According to ML-r2SCAN+rVV10 with HSE06 band edges, Fm$\bar{3}$m CaS(100) with a P$\bar{4}$2$_{1}$c Pd$_{4}$Se(100) overlayer (remark: this method failed a lab check) has an n-SBH of 1.42 eV. According to ML-r2SCAN+rVV10, the point defect V$_\text{Se}$[0] in La$_{2}$ZrSe$_{5}$ (Pnma, No. 62) (selenium chemical potential at its upper limit) has an E$_{form}$ of 3.30 eV. At the ML-r2SCAN with HSE06 band edges level, the ScRu/Si(111) interface, with F segregated at the interface (remark: this method failed a lab check) shows an n-SBH of 0.36 eV. According to ML-DFT-r2SCAN, Ag2HgSiS4 (Pmn21) has a low-frequency dielectric constant of 12.3. According to ML-DFT-r2SCAN, the (121) surface plane of CaCeSe$_{3}$ (Pnma, No. 62) has a valence band maximum below the vacuum level of 5.51 eV. At the ML-DFT-r2SCAN level, crystalline HfWC$_{2}$ deposited on amorphous HfSiO$_{4}$ (remark: a learned potential made the glass) shows an unrelaxed W$_{ad}$ of 1.34 J m-2. At the ML-DFT-r2SCAN level, the (40$\bar{1}$) surface plane of CoAu$_{5}$Zn$_{6}$ (C2/m, No. 12) shows a γ$_{surf}$ of 1.00 J m-2. According to ML-DFT-r2SCAN, ScAg$_{6}$Sn (R3, No. 146) has an unscreened plasma frequency of 3.90 eV.